Compound, Space group, Case, Method, Result
LaNdNb2Zn4N8, C2/c, at 300 K, ML-DFT (r2SCAN), isotopically pure κph 2.77 W m⁻¹ K⁻¹
Cs2KHg3Sb2P, P-1, temperature: 300, ML-DFT (r2SCAN), "isotope-pure κph at T = 300 K, averaged over directions (BTE, r2SCAN) 0.34 W m⁻¹ K⁻¹"
Dy2Cu(MoO4)2(TeO3)2, P-1, at 300 K, ML-DFT (r2SCAN), isotopically pure κph 2.47 W m⁻¹ K⁻¹
BHC, P2_1/c, at 300 K, ML-DFT (r2SCAN), isotopically pure κph 47 W m⁻¹ K⁻¹